Predictions of a model fitted to DFT for real and hypothetical materials.

Calculations on orthorhombic ordered Ba₀.₅Ca₀.₅F₂ (No. 36) with ML-r2SCAN meta-GGA yield a valence-band hole effective mass of 10.5 m_e.
With ML-r2SCAN, averaged at 300 K, over all directions, we obtain for cubic Ho₂Sn₂O₇ (holmium tin oxide) (No. 227) an average effective mass of holes of 1.72 m_e.
With ML-r2SCAN meta-GGA, we obtain for Rb3BiAc2O6 (C2/m) a valence-band hole effective mass of 3.3 m_e.
With ML-r2SCAN meta-GGA, we obtain for Ca2GaSiN (P21/m) a valence-band hole effective mass of 0.222 m_e.
With ML-r2SCAN meta-GGA, we obtain for monoclinic potassium copper thorium sulfide K₂Cu₂ThS₄ (No. 12) a valence-band hole effective mass of 1.38 m_e.
Calculations on K3NbTe4 (I-43m) with ML-r2SCAN+rVV10 yield a valence-band hole effective mass of 0.75 m_e.
With ML-r2SCAN+rVV10, we obtain for tetragonal Li₂CdSiTe₄ (No. 82) a valence-band hole effective mass of 0.73 m_e.
Calculations on Rb5Nb2Te4AuI3Br9 (C2/m) with ML-r2SCAN+rVV10 yield a valence-band hole effective mass of 1.13 m_e.
With ML-r2SCAN+rVV10, we obtain for triclinic C₁₄H₁₈N₂O₃S (No. 2) a valence-band hole effective mass of 10.8 m_e.
With ML-r2SCAN+rVV10, we obtain for tetragonal CsKNaBP₂ (No. 129) a valence-band hole effective mass of 1.28 m_e.
With ML-r2SCAN+rVV10, we obtain for orthorhombic barium bismuth phosphide Ba₃BiP (No. 59) a valence-band hole effective mass of 0.66 m_e.
Calculations on Y6OsBr10 (P-1) with ML-r2SCAN+rVV10 yield a valence-band hole effective mass of 2.08 m_e.
Calculations on monoclinic H₁₀I₃Br₃O₄F₁₀ (No. 12) with ML-r2SCAN+rVV10 yield a valence-band hole effective mass of 3.03 m_e.
Calculations on orthorhombic barium calcium lead oxide Ba₃Ca₅PbO₁₀ (No. 21) with ML-r2SCAN meta-GGA yield a valence-band hole effective mass of 2.44 m_e.
Calculations on cubic sodium beryllium nitride NaBeN (No. 198) with ML-r2SCAN meta-GGA yield a valence-band hole effective mass of 3.07 m_e.
Calculations on AcB2O4Br (P-1) with ML-r2SCAN meta-GGA yield a valence-band hole effective mass of 1.71 m_e.
With ML-r2SCAN meta-GGA, we obtain for V3Bi(PO4)6 (P1) a valence-band hole effective mass of 11.7 m_e.
With ML-r2SCAN+rVV10, we obtain for monoclinic ordered TlI₀.₂Cl₀.₈ (No. 12) a valence-band hole effective mass of 0.50 m_e.
With ML-HSE06 with spin-orbit coupling where it matters, averaged at 300 K, over all directions, we obtain for hexagonal sodium niobium telluride NaNbTe₂ (No. 194) a direction-averaged hole mass from HSE06 of 0.70 m_e.
With ML-r2SCAN+U, we obtain for rhombohedral plutonium magnesium iridium fluoride PuMg₃Ir₂F₁₈ (No. 148) a valence-band hole effective mass of 21.0 m_e.
With ML-r2SCAN meta-GGA, we obtain for cubic Ba(IO₃)₂ (barium iodate) (No. 205) a valence-band hole effective mass of 6.5 m_e.
With ML-r2SCAN meta-GGA, we obtain for tetragonal Zn₂SnGeAs₄ (No. 82) a valence-band hole effective mass of 0.34 m_e.
With ML-r2SCAN+rVV10, we obtain for triclinic Be₂CdSi₄HgN₈ (No. 2) a valence-band hole effective mass of 1.72 m_e.
Calculations on LiTiO(AsO4) (P21/c) with ML-r2SCAN+rVV10, averaged at 300 K yield an average effective mass of holes of 4.1 m_e.
With ML-r2SCAN meta-GGA, we obtain for trigonal cesium indium silver hydride Cs₅In₃Ag₂H₁₆ (No. 147) a valence-band hole effective mass of 2.35 m_e.
With an ML model of a calculation of effective masses (r2SCAN on HSE06+D3's structure, without spin-orbit coupling), we obtain for Ba2Si3Te8Se6 (P-3m1) an average effective mass of holes of 0.83 m_e.
With ML-HSE06 + SOC, we obtain for monoclinic NaNbAlCdCu₃S₇ (No. 15) a valence-band hole effective mass of 1.56 m_e.
Calculations on tetragonal CaZnAsF (No. 129) with ML-r2SCAN meta-GGA yield a valence-band hole effective mass of 0.50 m_e.
Calculations on monoclinic Gd₂YCu₂OsO₉ (No. 9) with ML-r2SCAN meta-GGA yield a valence-band hole effective mass of 5.5 m_e.
Calculations on BaTb2NiO5 (Immm) with ML-r2SCAN+U yield a valence-band hole effective mass of 1.59 m_e.
Calculations on CaMgTaN3 (P21/m) with ML-HSE06 with spin-orbit coupling where it matters, averaged at 300 K, over all directions yield a direction-averaged hole mass from HSE06 of 0.74 m_e.
Calculations on monoclinic Hg₄SiO₄ (No. 9) with ML-r2SCAN+rVV10 yield a valence-band hole effective mass of 1.04 m_e.